Estimated by a model fitted to DFT

Within ML-estimated HSE06, the Be_Mo–N_i complex in molybdenite (moly disulfide) (space group P63/mmc) is found to have a binding energy of the complex (isolated defects minus complex) for neutral defects of 2.12 eV.